Surrogate-model predictions

Q: What does ML-HSE06 give for La on the Zr sublattice paired with Ga substituting for Hf at nearest-neighbour distance in HfZrO4 (Pc) (an ordered alloy) (remark: shallow levels aren't counted)?
A: The depth of the -2/-4 level below the CBM is 0.13 eV.